* RbNaAgSb (P2_1/m): ML-r2SCAN+rVV10 hole mass 1.28 m_e
* Te-Ge-As glass (14 at.% Ge and 10 at.% As, balance Te): ML-r2SCAN (remark: a learned potential made the glass) static dielectric constant 28.5
* Rb4GeSiSe6 (Cm): ML-r2SCAN+rVV10 hole mass 3.5 m_e
* CdMn4O5 (I-4), (210) surface: ML-r2SCAN ionization energy 4.30 eV
* amorphous SiO2/HfO2 with an oxide layer of 50% La and 50% Th: ML-r2SCAN (remark: a learned potential made the glass; this method failed a lab check; the HfO2 is largely crystalline) threshold shift -0.515 V
* TiMnCu2P2O9 (P2_1): ML-HSE06, on the structure from r2SCAN+U electronic permittivity 3.48
* Au (111) bonded to WSi2 (001): ML-r2SCAN+rVV10 (remark: this method failed a lab check) work of separation 2.67 J/m²
* GdSb (100)/AlF3 (01-12): ML-r2SCAN+rVV10 (remark: this method failed a lab check) work of separation 0.56 J/m²
* La3AgSnS7 (P6_3), point defect V_{Sn}: ML-HSE06 (remark: further charges may be stable) transition level above valence band (+1/0) 1.24 eV
* CaSnO3 (R3c), As on O's site: ML-r2SCAN with HSE06 band edges (remark: further charges may be stable) transition level above valence band (0/-1) 3.19 eV
* Th2Ir6B (Fm-3m), (211) surface: ML-r2SCAN work function 4.04 eV
* PdCu4P2 (Ibam): ML-r2SCAN+rVV10 energy of formation -0.13 eV/atom
* CeCo12B6 (R-3m), (10-11) surface: ML-r2SCAN work function 4.00 eV
* DyYO3 (Ibca), oxygen diffusion via vacancies, ion charge: -2, path: the easiest: ML-r2SCAN on a learned potential's paths migration barrier 0.99 eV
* CaP2F12 (P4_332): ML-r2SCAN+rVV10 energy of formation -3.17 eV/atom
* Fe2HfAl (Fm-3m), (110) surface: ML-r2SCAN surface energy 1.93 J/m2